About these data: all values are estimated by a machine-learned model of the named method and are neither calculated nor measured. Some random noise has been added.

Modelling the nearest-neighbour pair of the N_Si substitutional defect and a substitutional Zr atom in silicon with ML-HSE06, one finds that the binding energy (drop in energy from two distant neutral defects to one neutral pair) is 2.33 eV.
Applied to one Li atom in place of a host Si atom next to C substituting for Si in SiGe, ML-HSE06 gives the binding energy (cost of moving the two defects far apart, all species neutral) as about 0.4 eV.
The ML-HSE06 value of the pair binding energy (energy of the isolated neutral defects minus that of the neutral pair) for a vacancy on the Ge sublattice next to Bi substituting for Ge in SiGe (F-43m) is about 1.90 eV.
Within ML-HSE06, the interstitial trapping energy (energy before capture minus energy after, neutral charge states throughout) for a cluster of one Se substituted next to a vacancy in germanium with a single Ag interstitial attached comes to 3.2 eV.
Checked the ML-HSE06 defect binding energy (pair and separate parts all uncharged, positive means bound) for Au at an interstitial site next to a single Pt interstitial in Ge and got 1.15 eV.
Within ML-HSE06, the pair dissociation energy (energy needed to split the neutral pair into isolated neutral defects) for the nearest-neighbour pair of a single Na interstitial and Ni substituting for Ge in Ge comes to 1.2 eV.
For the SbAl3V cluster in Ge, the ML-HSE06 full dissociation energy (cost of separating the cluster into a vacancy and individual dopants, all neutral) is 2.8 eV.
The ML-HSE06 number for the binding energy (drop in energy from two distant neutral defects to one neutral pair) of an interstitial Hf atom adjacent to the Br_Ge substitutional defect in Ge (Fd-3m) is about 2.3 eV.
Method: ML-HSE06; property: neutral-pair binding energy (positive when the pair is more stable than its separate neutral parts); structure: the nearest-neighbour pair of one S atom in place of a host Si atom and one Ni atom in place of a host Si atom in SiGe, ordered as zinc blende (the real alloy is random); value: 1.48 eV.
Note that the ML-HSE06 neutral-pair binding energy for a complex of the Mn interstitial and Te occupying one Ge site at nearest-neighbour separation in Ge is 0.7 eV.
Going by ML-HSE06, the neutral-state binding energy for Al substituting for Ge and an interstitial Ru atom in adjacent positions in the SiGe, ordered as zinc blende (the real alloy is random) lattice should be about 0.96 eV.
The predicted binding energy (neutral pair relative to its separate neutral parts, positive if bound) for the V_Ge defect and a single Ni atom replacing Ge in adjacent positions in the SiGe, ordered as zinc blende (the real alloy is random) lattice, using ML-HSE06, is -0.2 eV.
Going by ML-HSE06, the interstitial detachment energy (cost of moving the added interstitial far from the cluster, all species neutral) for the complex formed when the Mo interstitial joins the vacancy-centred Be3V cluster in Ge should be 2.05 eV.
Applied to a pair of adjacent defects in Ge (Fd-3m) comprising a single Nb atom replacing Ge and substitutional Pd on the Ge site, ML-HSE06 gives the neutral-state binding energy as 1.6 eV.
The entry for one vanadium atom in place of a host Si atom as a nearest neighbour of Zn at an interstitial site in Si records the ML-HSE06 neutral complex binding energy as 1.5 eV.
With ML-HSE06, the capture energy (drop in energy on adding one neutral interstitial to the neutral cluster) for the complex formed when an extra Ru atom between lattice sites joins the Se2V cluster in germanium is 2.61 eV.
For reference, the ML-HSE06 stepwise interstitial binding energy for the C_i defect bound to a vacancy with one In on neighbouring lattice sites in Ge (Fd-3m) (remark: all defects neutral) is 4.69 eV.
In this work, the binding energy for Cr at an interstitial site with Y substituting for Si as its nearest neighbour in Si (Fd-3m) (remark: all defects neutral) at the ML-HSE06 level is 2.56 eV.
